Estimates, from a fitted model

# ML-estimated highest Γ-point phonon frequency [cm-1]; ML-estimated bulk modulus [GPa]
In<sub>2</sub>H<sub>6</sub>Ba<sub>5</sub>O<sub>11</sub> | 2300 58
CsVPb<sub>2</sub>O<sub>6</sub> | 870 44.2
AgGdO<sub>2</sub> | 580 108
PSeS<sub>5</sub> | 610 10.3
Mo<sub>0.95</sub>W<sub>0.05</sub>O<sub>3</sub> | 1000 47.5
Ni<sub>4</sub>BaAs<sub>2</sub> | 270 98
Rb5YFe2S7 | 400 27.0
Cs<sub>2</sub>SiCl<sub>6</sub> (P-3m1, no. 164) | 480 11.0